Output of a DFT surrogate for known or invented materials

With ML-r²SCAN+rVV10 with HSE06 band edges, we obtain for Cr(110) on top of SnO2(101) an electron barrier of -0.37 eV.
With ML-r²SCAN+rVV10 with HSE06 band edges, we obtain for Ag(111) on top of ScN(001) an electron barrier of -0.07 eV.
With ML-r²SCAN+rVV10 with HSE06 band edges, we obtain for Al(111) on top of YF3(010) an electron barrier of 3.01 eV.
With ML-r²SCAN+rVV10 with HSE06 band edges, we obtain for Re(0001) on BiOCl(001) (matlockite structure) an electron barrier of -0.06 eV.